Predictions of a model fitted to DFT for possibly hypothetical materials (not simulated directly):

Ge4 Mn3 Nb3 [Amm2] by ML-DFT-r2SCAN => imaginary part of the interband dielectric function at 1.25 eV 31.6
Hf2 Mo2 Ni1 Pt5 Ti2 [P-6] by ML-DFT-r2SCAN => imaginary part of the interband dielectric function at 1.25 eV 35.4
Ni1 O2 Tl1 [C2/m] by ML-DFT-r2SCAN => imaginary part of the interband dielectric function at 1.25 eV 7.5
B1 Be3 Ga2 Sc3 Sn3 [Pmmm] by ML-DFT-r2SCAN => imaginary part of the interband dielectric function at 1.25 eV 28.4
C1 F1 La2 [R-3m] by ML-DFT-r2SCAN => imaginary part of the interband dielectric function at 1.25 eV 2.66
C1 Mo4 Te5 [P-3m1] by ML-DFT-r2SCAN => imaginary part of the interband dielectric function at 1.25 eV 12.6
Pt1 Sr1 Zn2 [Cmcm] by ML-DFT-r2SCAN => imaginary part of the interband dielectric function at 1.25 eV 24.5
Pt3 Si5 Sr2 [C2221] by ML-DFT-r2SCAN => imaginary part of the interband dielectric function at 1.25 eV 25.1
La3Au2Ge3 [Cmcm] by ML-DFT-r2SCAN => imaginary part of the interband dielectric function at 1.25 eV 20.7
Mg5Rh4Cu [P4/mmm] by ML-DFT-r2SCAN => imaginary part of the interband dielectric function at 1.25 eV 18.8
Ag2 Ba5 In1 Rh3 [P3c1] by ML-DFT-r2SCAN => imaginary part of the interband dielectric function at 1.25 eV 17.5
Ag3 Bi1 [P63/mmc] by ML-DFT-r2SCAN => imaginary part of the interband dielectric function at 1.25 eV 35.2